Within ML-RPBE, a (001) slab of Sn5Ni2Sr4 in Amm2 is found to have an adsorption energy of H by RPBE of -0.11 eV.
A (0001) slab of PtB in R-3m was studied in ML-RPBE, where its adsorption energy of OH by RPBE equals -0.42 eV.
A (100) slab of AgTi3N in Pm-3m was studied in ML-RPBE, where its adsorption energy of H by RPBE equals -0.71 eV.
The (0001) surface of CrBa4Se8 in P63/mmc was studied in ML-RPBE, where its adsorption energy of O by RPBE equals 0.93 eV.
A (110) slab of HgCuTe2 in I-42d was studied in ML-DFT-r2SCAN, where its adsorption energy of H by r2SCAN equals -0.03 eV.
A (311) slab of Mo2VTe6 in C2/m was studied in an ML model of the study of adsorption in HSE06+D4 (starting from r²SCAN+rVV10's structures), where its adsorption energy of CO by HSE06+D4 equals -0.92 eV.
A (11-21) slab of C40 Sn2Hf was studied in ML-RPBE, where its adsorption energy of CO by RPBE equals -1.52 eV.
Within ML-RPBE, a (111) slab of AgCuBa in C2/c is found to have an adsorption energy of O by RPBE of -1.01 eV.
Within ML-DFT-r2SCAN, a (110) slab of AgTa3 in I-4 is found to have an adsorption energy of H by r2SCAN of -0.97 eV.
Within ML-RPBE, a (100) slab of SnMgSc in Pnma is found to have an adsorption energy of NH2 by RPBE of -1.25 eV.
Within an ML model of the study of adsorption in HSE06 (starting from r²SCAN's structures), a (010) slab of RhAsO4 in Cmcm is found to have an adsorption energy of O by HSE06 of 3.05 eV.
Within ML-RPBE, a (01-18) slab of In2NaTlSe4 in R-3m is found to have an adsorption energy of H by RPBE of 0.69 eV.
A (02-21) slab of Zn9ZrMg2 in R-3m was studied in an ML model of the study of adsorption in HSE06+D4 (starting from r²SCAN's structures), where its adsorption energy of H by HSE06+D4 equals -0.60 eV.
A (20-23) slab of Sc3N2S in P63/mmc was studied in ML-RPBE, where its adsorption energy of Cl by RPBE equals -2.83 eV.
A (310) slab of Pd4Ga8Rh3 in C2/m was studied in an ML model of the study of adsorption in HSE06+D4 (starting from r²SCAN's structures), where its adsorption energy of CO by HSE06+D4 equals -1.63 eV.
Within ML-RPBE, a (01-12) slab of GaNi4Si7 in R3m is found to have an adsorption energy of H by RPBE of -0.24 eV.
Within ML-RPBE, the (201) surface of Mn3Fe2O8 in C2/m is found to have an adsorption energy of CH3 by RPBE of 0.39 eV.
Within an ML model of the study of adsorption in HSE06 (starting from r²SCAN's structures), the (110) surface of Pt3InO6 in Cmmm is found to have an adsorption energy of H by HSE06 of -1.40 eV.
Within ML-RPBE, a (31-1) slab of Pt8NbTa2 in C2/m is found to have an adsorption energy of H by RPBE of -0.36 eV.
Within an ML model of the study of adsorption in HSE06 (starting from r²SCAN's structures), a (10-13) slab of PdMnMg2Sr16 in P-3m1 is found to have an adsorption energy of CO by HSE06 of -1.45 eV.
Within ML-RPBE, a (10-1) slab of Ni2HoN2 in C2/c is found to have an adsorption energy of C by RPBE of 2.58 eV.
The (01-1) surface of RuP3 in P-1 was studied in an ML model of the study of adsorption in HSE06 (starting from r²SCAN+rVV10's structures), where its adsorption energy of CO by HSE06 equals -1.66 eV.
A (21-30) slab of Ir3Pd2 in P63 was studied in ML-RPBE, where its adsorption energy of H by RPBE equals -0.45 eV.
A (101) slab of Cr7Rb3O12 in C2/m was studied in ML-RPBE, where its adsorption energy of CO by RPBE equals -0.81 eV.